# Neural-network predictions for possibly hypothetical materials (not calculations)

| Crystal | Symmetry | Method | Static relative permittivity |
|---|---|---|---|
| MgCd2O3 | Cc | ML-r2SCAN, with HSE06's ε∞ | 8.4 |
| monoclinic Sr4Y3InF20 | P2_1/c | ML-r2SCAN+rVV10 and HSE06 | 8.8 |
| triclinic Rb2(H3PO4)(SO4) | P1 | ML-r²SCAN | 5.54 |
| trigonal KTlCr2O8 | P-3 | ML-r²SCAN | 8.9 |